# ML estimates for real and hypothetical materials (not first-principles results)

According to ML-r²SCAN, Ru2SnIn4TaSc3 (space group R-3m) has a G-modulus of 39.2 GPa.
At the ML-HSE06 with spin-orbit coupling where it matters, over all directions level, ZnSn2O3 (space group Imm2) shows an electron effective mass of 0.48 m_0.
At the ML-r2SCAN+rVV10 level, lanthanum-gallium amorphous alloy (79 at.% La and 21 at.% Ga) (remark: a learned potential made the glass) shows a mass density (ρ) of 6.14 g/cc.
According to ML-r2SCAN+rVV10, Na3NdNp2Te6 (space group C2/m) has a hole effective mass mp* of 1.01 m_0.
At the ML model of a dielectric-dependent hybrid + spin-orbit coupling level, NaNbO3/LaGa0.25Sc0.75O3 on KTa0.5Nb0.5O3(001) (remark: this method failed a lab check) shows a conduction band offset ΔEc (positive if lower in NaNbO3) of 3.18 eV.
At the ML-r²SCAN level, Si (001) with a Hf4CuSi4 overlayer shows an interfacial energy σ of 1.18 J/m^2.
At the ML-DD-RSH-CAM level, a H interstitial defect in MoBaO4 (space group I41/a) (remark: further charges may be stable) shows a (+1/0) CTL above the VBM of 5.18 eV.
According to ML-r²SCAN, Co on AlN(10-10) has an interfacial energy σ of 3.41 J/m^2.
At the ML-vdW-DF-cx level, Ti3Se2 (space group I4/m) shows a formation energy from the elements of -1.02 eV atom⁻¹.
According to an ML model of the study of adsorption in HSE06+D4 (starting from r2SCAN's structures), the (010) face of AlCoTe3 (space group Cc) has a HSE06-D4 Ead of H of 0.00 eV.
According to ML-r2SCAN on a learned potential's paths, S hopping between interstitial positions in BaS3O9 (space group P21) (ion charge: 2, path: the easiest) has a migration energy ΔEm of 0.80 eV.
According to ML-r2SCAN+rVV10, the (01-1) face of Ga4Al2Sc2Se6S5 (space group P-1) has a surface energy per unit area of 0.41 J/m^2.